Output of a DFT surrogate for materials that may not exist

ML-r²SCAN gives HfRuRh2In2 (space group P3m1, trigonal) a total magnetic moment per atom of 0.000 μB/atom.
ML-r2SCAN+rVV10 predicts that RaBiP (space group P21/m, monoclinic) has a Fermi-level density of states g(EF) in the presence of SOC of 0.341 per eV per atom.